Neither calculated nor measured, every value below is a machine-learned model's estimate of what the named method would find. Some random noise has been added.

With the estimated HSE06 functional, the binding energy (separated minus paired, all defects neutral) for Si containing Hf at a site normally held by Si and a single Zr interstitial as nearest neighbours works out to 0.99 eV.
We consider a substitutional P atom at the interface of NiGe on Si(001) (remark: an idealized interface), for which the estimated r2SCAN segregation energy is -1.04 eV.
Estimated HSE06 predicts the neutral complex binding energy for an extra Ag atom between lattice sites in the first coordination shell of an interstitial Al atom in WSe2 (P63/mmc) to be about 0.7 eV.
In estimated r2SCAN+rVV10, the impurity-modified work of separation associated with the Nb(110)/A-type sesquioxide-type La2O3(0001) stack with 1/3 ML of S between the layers (remark: this method failed a lab check: a work of adhesion's change between two substrates) is 1.51 J/m².
